Surrogate-model predictions

We ran ML-predicted HSE on a complex of copper at an interstitial site and cobalt at an interstitial site in wurtzite GaN (No. 186) and found that its binding energy (positive if they attract) (Co_i(+2) + Cu_i(+1) → Co_i–Cu_i(+3)) is -0.55 eV.

We ran ML-HSE on I on O's site next to interstitial F in monoclinic HfO2 (P21/c) and found that its binding energy (positive if they attract) (Fermi level at the host's own trapped hole's level) is 1.32 eV.

When a complex of nitrogen at an interstitial site and a silicon-on-aluminum substitution in alpha-Al2O3 (No. 167) is calculated with ML-HSE, the binding energy (positive if they attract) (Si_Al(+1) + N_i(+1) → Si_Al–N_i(+2)) is -0.13 eV.

We ran estimated HSE on In on Ga's site next to interstitial H in zinc-blende GaP (F-43m) and found that its binding energy (positive if they attract) (In_Ga(0) + H_i(-1) → In_Ga–H_i(-1)) is 0.09 eV.

We ran ML-HSE on a complex of a magnesium-on-cerium substitution and a copper-on-cerium substitution in fluorite CeO2 and found that its binding energy (positive if they attract) (Fermi level at mid-gap) is 0.28 eV.

When Ga on Zn's site next to Mg on Zn's site in wurtzite ZnO (P63mc) is calculated with ML-HSE, the binding energy (positive if they attract) (between neutral defects) is -0.02 eV.

When B on Ti's site next to W on Ti's site in anatase TiO2 (I41/amd) is calculated with ML-estimated HSE, the binding energy (positive if they attract) (between neutral defects) is 2.92 eV.

When a complex of the gallium vacancy and a manganese-on-gallium substitution in beta-Ga2O3 (No. 12) is calculated with ML-predicted HSE, the binding energy (positive if they attract) (Mn_Ga(-1) + v_Ga(-3) → Mn_Ga–v_Ga(-4)) is -0.96 eV.

We ran surrogate HSE on a complex of a rhenium-on-molybdenum substitution and a sodium-on-molybdenum substitution in 2H-MoS2 and found that its binding energy (positive if they attract) (Na_Mo(-3) + Re_Mo(+1) → Na_Mo–Re_Mo(-2)) is 1.34 eV.

We ran ML-estimated HSE on a complex of a titanium-on-tungsten substitution and an aluminum-on-tungsten substitution in 2H-WSe2 and found that its binding energy (positive if they attract) (Fermi level at the conduction band's bottom) is -1.77 eV.

When a complex of a niobium-on-boron substitution and a lanthanum-on-boron substitution in cubic BN (No. 216) is calculated with ML-estimated HSE, the binding energy (positive if they attract) (La_B(0) + Nb_B(+1) → La_B–Nb_B(+1)) is 0.75 eV.

When a complex of beryllium at an interstitial site and a gallium-on-strontium substitution in tetragonal SrTiO3 (No. 140) is calculated with estimated HSE, the binding energy (positive if they attract) (Ga_Sr(+1) + Be_i(+2) → Ga_Sr–Be_i(+3)) is 0.46 eV.